A machine-learned model estimated all of the following values to approximate the stated functional; they are not calculations or measurements. Some random noise has been added.

Note on an Al–Ag defect pair (Al(i)–Ag(Ge)) in zinc-blende SiGe (ordered mixed crystal): binding energy (> 0 is attractive) for neutral pair from neutral constituents with ML-estimated hybrid DFT (HSE06) is 2.57 eV.
For reference, the ML-estimated DFT (r2SCAN) interfacial work of separation (both surfaces relaxed, impurity retained by the one that binds it more strongly) for Sn (100) deposited over Si at a coverage of 1.33 ML on Li3PO4 (110) (remark: not checked against measurements) is 0.24 J m⁻².
For reference, the ML-estimated DFT (r2SCAN) separation energy per unit area (after relaxation, impurity kept on the side that minimizes the energy) for Pd2Si (10-11) coated with W (110), with B impurities at 4.7e14 cm⁻² at the boundary (remark: not checked against measurements) is 3.0 J m⁻².
With ML-estimated r2SCAN+rVV10, the work of separation (relaxed, with the impurity staying on whichever surface gives the lower energy) for RuAl (110) bonded to VC (110) with S at a coverage of 2/3 ML in between (remark: this method has passed no lab check, and failed one on pairs that react) is 1.36 J m⁻².
The short answer is that the ML-estimated r2SCAN+rVV10 relaxed interfacial work of separation for the Sn (100)/LiF (001) stack with F impurities at 4.2e14 cm⁻² between the layers (remark: this method failed a lab check: a work of adhesion's change between two substrates) is 0.4 J m⁻².
Estimated E_bind (neutral pair from neutral constituents, energy released on pairing) for a pair made of a tantalum-for-silicon substitution and the scandium interstitial in zinc-blende SiGe (ordered alloy) (ML-estimated hybrid DFT (HSE06)): 2.2 eV.
We consider the Li interstitial at the interface of HfOs on Si (110) (remark: an idealized interface), for which the ML-estimated DFT (r2SCAN) bulk-to-interface segregation energy is -0.52 eV.
Checked the ML-estimated DFT (r2SCAN) segregation energy per dopant atom for one Ti atom in an interstitial position placed at the Zn-on-SiGe (100) interface (remark: an idealized interface) and got about -1.5 eV.
We consider one Nb atom in an interstitial position at the interface of PdTe on Si (111) (remark: an idealized interface), for which the ML-estimated DFT (r2SCAN) interfacial dopant segregation energy is -1.4 eV.
What does ML-estimated DFT (r2SCAN) give for the work of adhesion (energy per area to part the interface into relaxed surfaces, leaving the impurity where the energy is lower) of V (110) on TeO2 (101) with B impurities at 7.0e14 cm⁻² trapped beneath the film (remark: not checked against measurements)? 2.7 J m⁻².
For reference, the ML-estimated hybrid DFT (HSE06) capture energy (drop in energy on adding one neutral interstitial to the neutral cluster) for the complex formed when a single Cr interstitial joins the In3V complex in diamond cubic Si (Fd-3m) is 1.76 eV.
